copper(001) on lead fluoride (110) (fluorite type)
functional: ML-r²SCAN+rVV10 with HSE06 band edges
n-type SBH: 2.3 eV